All values below are estimates from a machine-learned model of what the named method would give, not calculations or measurements. Some random noise has been added.

Q: What is the ML-estimated r2SCAN interface segregation energy (referenced to the dopant inside the semiconductor, negative if the best interface site attracts it) for Bi substituting for Si sitting between the La (fcc) film and the Si(001) surface (remark: an idealized interface)? A: -1.93 eV.
In the ML-estimated HSE06 description of the first-neighbour pair formed by an extra Mn atom between lattice sites and a single Cd atom replacing Ge in SiGe, ordered as zinc blende (the real alloy is random), the binding energy (cost of moving the two defects far apart, all species neutral) is 2.0 eV.
Density functional theory with ML-estimated r2SCAN puts the interface segregation energy (referenced to the dopant inside the semiconductor, negative if the best interface site attracts it) for Be occupying one Ge site at an interface site in the ZrSi (FeB type)/Ge(110) stack (remark: an idealized interface) at -0.9 eV.
The ML-estimated r2SCAN prediction for the relaxed interfacial work of separation of the Sn(100)/rock salt-type VC(110) interface after the addition of Si at 0.38 monolayer coverage (remark: not checked against measurements) is 1.0 J/m2.
Note on an interface holding a sheet density of 5.0e14 F atoms per cm² between Ir(111) and M′-fergusonite-type YTaO4(010) (remark: this method failed a lab check: a work of adhesion's change between two substrates): relaxed film-substrate work of separation with ML-estimated r2SCAN+rVV10 is 1.5 J/m2.
Here the dopant segregation energy (positive if the dopant prefers the semiconductor interior to every interface site) for the N_Si substitutional defect placed at the V2B3-on-Si(001) interface (remark: an idealized interface) is given by ML-estimated r2SCAN as -3.34 eV.
We consider the nearest-neighbour pair of vanadium at an interstitial site and one Re atom in place of a host Sn atom in rutile SnO2 (remark: all defects neutral), for which the ML-estimated HSE06 pair binding energy is 2.9 eV.
Going by ML-estimated r2SCAN, the relaxed work of separation (cost per unit area of detaching the film, with the impurity on the more favourable face) for Ni(111) on rutile-type SnO2(110) with 9.3e14 atoms/cm² of O trapped beneath the film (remark: not checked against measurements) should be about 0.5 J/m2.
This section concerns the SnP2V cluster in germanium, whose total neutral-cluster binding energy in ML-estimated HSE06 is about 3.02 eV.
Method: ML-estimated HSE06; property: complex binding energy (sum of the two neutral formation energies minus that of the neutral pair); structure: monolayer MoTe2 with one Cr atom in place of a host Te atom sitting right next to Bi occupying one Mo site; value: 1.5 eV.
Going by ML-estimated HSE06, the neutral complex binding energy for the nearest-neighbour pair of the W-on-Si substitution and interstitial F in SiGe (F-43m) should be 1.8 eV.
The ML-estimated HSE06 data give the binding energy (separated minus paired, all defects neutral) for Ba occupying one Si site paired with S occupying one Ge site at nearest-neighbour distance in SiGe, ordered as zinc blende (the real alloy is random) as 2.8 eV.
The segregation energy (negative when the best interface site is more stable than a site inside the semiconductor) for substitutional C at the interface of amorphous TiZrO4 on Ge(001) (remark: an idealized interface; a learned potential made the glass), according to ML-estimated r2SCAN, is -1.3 eV.
The pair binding energy (neutral charge states, negative if unbound) that ML-estimated HSE06 assigns to interstitial Cu with N substituting for Si as its nearest neighbour in silicon is about 1.18 eV.
